| formula | space group | theory | remark | r2SCAN Eg w/ SOC [eV] |
|---|---|---|---|---|
| Mo31SiS64 | P-6m2 | ML-r2SCAN+SOC | - | 0.7 |
| BaSn3O4 | P-3 | ML-r2SCAN+SOC | - | 2.0 |
| CsKBeCl4 | P2_1/m | ML-r2SCAN+SOC | - | 6.3 |
| (AlH4)2Se2O8 | P2_1/c | ML-r2SCAN+SOC | - | 4.9 |
| Sr5CaPb2O8 | I-42m | ML-r2SCAN+SOC | - | 1.8 |
| Na4SrCaNb4O14 | I4/mmm | ML-r2SCAN+SOC | - | 2.0 |
| Sr2Ag2TeSeF2 | P4mm | ML-r2SCAN+SOC | - | 1.4 |
| Rb2ScNbGeO7 | P31c | ML-r2SCAN+SOC | - | 3.7 |
| C20H12Al2Cl2 | P1 | ML-r2SCAN+SOC | - | 2.3 |
| NaSr2Ta3O10 | P4/mmm | ML-r2SCAN+SOC | - | 2.5 |
| Au6TaScS8 | P-4m2 | ML-r2SCAN+SOC | - | 0.8 |
| H37C24N5O8 | Pnma | ML-r2SCAN+SOC | - | 2.5 |
| KAlTiO4 | Imm2 | ML-r2SCAN+SOC | - | 4.5 |
| SnYHO2 | P3_221 | ML-r2SCAN+SOC | - | 2.2 |
| Ge12H15N5O3 | P-1 | ML-r2SCAN+SOC | - | 2.7 |
| C6H8ClCuN2 | C2/c | ML-r2SCAN+SOC | - | 1.4 |
| Y2CuScTe5 | Cmc2_1 | ML-r2SCAN+SOC | - | 0.1 |
| TmCuTeS | P21/c | ML-r2SCAN+SOC | 4f levels left out | 0.6 |
| Tl2SrCdCl6 | R-3 | ML-r2SCAN+SOC | - | 4.3 |
| PbFeV2O7 | P2_1/c | ML-r2SCAN+SOC | - | 0.9 |
| C8H12ClNO3 | P1 | ML-r2SCAN+SOC | - | 3.6 |
| BaCuSi2As3 | Pnma | ML-r2SCAN+SOC | - | 0.7 |
| SrMgSn2Se4 | P2/m | ML-r2SCAN+SOC | - | 0.5 |
| Tl2FeS2 | Immm | ML-r2SCAN+SOC | - | 0.5 |
| Se15H13NO | Cc | ML-r2SCAN+SOC | - | 1.7 |
| Si5H12AlN | P2_1/c | ML-r2SCAN+SOC | - | 3.7 |
| Ga2Ge2O7 | C2/m | ML-r2SCAN+SOC | - | 3.3 |
| TmGeF7 | R-3 | ML-r2SCAN+SOC | 4f levels left out | 7.4 |
| CsZnICl2 | R-3m | ML-r2SCAN+SOC | - | 3.3 |
| BaCaMgF6 | P-31c | ML-r2SCAN+SOC | - | 7.6 |
| C6H16AuScF4N4 | C2/c | ML-r2SCAN+SOC | - | 3.4 |
| LiPb2AlO4 | Pmmn | ML-r2SCAN+SOC | - | 1.7 |